Estimated by a model fitted to DFT

Crystal & Space group & System & Functional & Remark & Result \\
\hline
m-hafnia & - & boron dopant on a hafnium site complexed with interstitial fluorine & ML-predicted HSE06 hybrid DFT & shallow levels aren't counted & (3-/4-) thermodynamic transition level above the valence band edge 5.61 eV \\
monoclinic gallium(III) oxide & - & tantalum dopant on a gallium site complexed with a titanium dopant on a gallium site & ML-predicted HSE06 hybrid DFT & shallow levels aren't counted & (+/0) thermodynamic transition level below the conduction band edge 0.27 eV \\
zinc-blende SiGe & - & boron dopant on a silicon site complexed with a nitrogen dopant on a silicon site, chemically ordered alloy & surrogate HSE06 hybrid DFT & shallow levels aren't counted & (0/-) thermodynamic transition level above the valence band edge 0.65 eV \\
wurtzite ZnO & P63mc & Ag on Zn's site next to Si on O's site & surrogate HSE06 hybrid DFT & - & complex binding energy (energy cost of separating the pair) for Ag_Zn• + Si_O•• -> (Ag_Zn–Si_O)••• 3.45 eV \\